1. LaRhGa4 (102) surface (Cmcm, orthorhombic): ML-RPBE RPBE ΔE_ads(*O) -1.1 eV
2. La2TeO6 (100) surface (P212121, orthorhombic): an ML model of the study of adsorption in HSE06 (starting from r2SCAN's structures) Ead of F using HSE06 0.7 eV
3. Ti23Al3Sn2Sb11 (001) surface (Cmcm, orthorhombic): an ML model of the study of adsorption in HSE06+D4 (starting from r2SCAN's structures) adsorption energy of sulfur from HSE06 with the D4 dispersion correction -3.5 eV
4. YBiGaSbO7 (121) surface (Ima2, orthorhombic): ML-DFT-r2SCAN energy of adsorption of H2O (r²SCAN meta-GGA) -1.3 eV
5. Ti8HfCu3 (P4/mmm), (001) surface: ML-RPBE RPBE ΔE_ads(*H) -0.7 eV
6. CuNi2S4 (110) surface (I41/amd, tetragonal): ML-DFT-r2SCAN energy of adsorption of H2O (r²SCAN meta-GGA) -0.5 eV
7. Sc3Pd4 (14-50) surface (R-3, rhombohedral): ML-RPBE RPBE ΔE_ads(*N) -0.8 eV
8. Mn4Cr8Ge3Si (11-20) surface (R-3m, rhombohedral): ML-RPBE RPBE ΔE_ads(*H) -0.7 eV
9. HfV2O6 (101) surface (C2/m, monoclinic): an ML model of the study of adsorption in HSE06 (starting from r2SCAN's structures) OH adsorption energy (HSE06) -0.1 eV
10. Ta2AlN3 (010) surface (Pbam, orthorhombic): ML-DFT-r2SCAN H adsorption energy (r2SCAN) -1.0 eV
11. Na3O2(CO3) (P21/c), (10-1) surface: ML-RPBE RPBE ΔE_ads(*N) 2.0 eV
12. BaPtAgIn (11-20) surface (R3m, rhombohedral): an ML model of the study of adsorption in HSE06+D4 (starting from r2SCAN's structures) adsorption energy of hydrogen from HSE06 with the D4 dispersion correction -0.5 eV
13. Na5SnAs3 (100) surface (P21/c, monoclinic): ML-RPBE RPBE ΔE_ads(*O) 0.5 eV
14. WFe4Al5 (P4/mmm), (110) surface: an ML model of the study of adsorption in HSE06 (starting from r2SCAN's structures) Ead of N using HSE06 -1.3 eV
15. AuIr2 (110) surface (Immm, orthorhombic): ML-DFT-r2SCAN H adsorption energy (r2SCAN) -0.5 eV
16. Li2Nb3Sc7O2 (001) surface (Pmma, orthorhombic): ML-RPBE RPBE ΔE_ads(*H) -0.8 eV